ML estimates (not calculations)

Formula	Symmetry	System	Method	Remark	Estimated energy gap at the surface [eV]
Bi₃GaO₆ (110) surface	#36	-	ML-r2SCAN	-	2.97
CsY₄Te₄CN₃ (102) surface	#62	-	ML-r2SCAN+rVV10	-	0.93
CaMgCu₄Ge₂Se₈ (10-1) surface	#1	-	ML-r2SCAN	-	0.57
Y₂ZrO₅ (001) surface	#62	-	ML-r2SCAN	-	3.60
YPO4	I41/amd	(110) surface	ML-r2SCAN	-	5.64
iron difluoride (FeF₂)	#136	(102) surface plane	ML-r2SCAN	-	2.11
Ba3Co2Ge4O14	C2	(130) surface	ML-r2SCAN+U	-	1.14
TlDyS2	R-3m	(0001) surface	ML-r2SCAN+rVV10	4f levels left out	1.71
strontium monoxide (SrO)	#225	(210) surface plane	ML-r2SCAN	-	2.71
Se₃N₄ (100) surface	#135	-	ML-r2SCAN	-	1.82
Cu₂InAlSe₂S₂ (111) surface	#1	-	ML-r2SCAN	-	0.83
Rb₂CuH₄ (100) surface	#136	-	ML-r2SCAN	-	2.08